Rough figures, taken from calculations and perturbed at random

According to approximate r²SCAN, interstitial S diffusion in θ-Al2O3 (q=0) has a migration barrier (along [0 1 0]) of 0.24 eV. According to approximate HSE, interstitial Ge diffusion in garnet Y3Al5O12 (q=+2) has a migration barrier (along [1 1 -1]) of 0.79 eV. At the approximate r²SCAN level, interstitial Cl diffusion in tetragonal SnO (q=+1) shows a migration barrier (within the (0 0 1) plane) of 0.56 eV. According to approximate r²SCAN, interstitial O diffusion in bulk 2H-WSe2 (q=0) has a migration barrier (within the (0 0 1) plane) of 1.24 eV. At the approximate r²SCAN level, vacancy-assisted diffusion of substitutional Ga on Sc sites in bixbyite Sc2O3 (q=-3) shows a migration barrier (in all three dimensions) of 1.81 eV. At the approximate HSE level, interstitial S diffusion in α-quartz SiO2 (q=-2) shows a migration barrier (along [0 0 1]) of 0.82 eV. At the approximate r²SCAN level, Cl migration by the vacancy mechanism in La2O3 [P-3m1] (hexagonal, on O's site, paired with a vacancy of O, charge +1) (remark: If the spin changes on the way, to 2 unpaired electrons, the barrier in r2SCAN could be as low as 2.40 eV; If the spin changes on the way, to 2 unpaired electrons, the barrier in HSE06 could be as low as 2.57 eV) shows a migration barrier (within the (0 0 1) plane) of 2.67 eV. According to approximate r²SCAN, vacancy-assisted diffusion of substitutional In on Ti sites in rutile TiO2 (q=-5) (remark: The guest and the vacancy have formal charges of one sign, so they may repel, and be kept together only by the definition) has a migration barrier (in all three dimensions) of 1.97 eV.